Surrogate-model predictions

Calculations on the nearest-neighbour configuration of the Mn interstitial and the Ti_Hf substitutional defect in monoclinic HfO2 with ML-estimated HSE06 yield a binding energy of the neutral pair of 0.69 eV.
Calculations on the Cu_Ga-Na_i pair in zinc-blende GaAs with ML-predicted HSE06 yield a binding energy of the complex formed via Cu_Ga(-2) + Na_i(+1) → Cu_Ga–Na_i(-1) of 0.85 eV.
Calculations on Ba on the B site next to a Cu atom at an interstitial site in bulk hexagonal BN with ML-estimated HSE06 yield an association energy for Ba_B(-1) + Cu_i(+1) → Ba_B–Cu_i(0) of 2.26 eV.
With estimated HSE06, we obtain for substitutional Be on the Ge sublattice next to an extra, interstitial Si atom in zinc-blende SiGe [F-43m] (an ordered alloy) a binding energy (positive if they attract) (between neutral defects) of 3.22 eV.
With ML-predicted HSE06, we obtain for Si replacing a Ga atom beside Mo on the Ga site in β-Ga2O3 [C2/m] a binding energy (positive if they attract) (Fermi level at the conduction band's bottom) of 0 eV.
With ML-estimated HSE06, we obtain for the As-on-O substitution directly beside N at a site normally held by O in alpha-quartz SiO2 [P3221] a binding energy (positive if they attract) (Fermi level at mid-gap) of 1.96 eV.
Calculations on Li on Ga's site next to interstitial Cu in wurtzite GaN with surrogate HSE06 yield a pair binding energy at total charge 0 of 2.93 eV.
Calculations on a Sb atom occupying a C site next to an extra, interstitial Li atom in β-SiC with ML-estimated HSE06 yield a fixed-charge binding energy (q = +2) of -0.15 eV.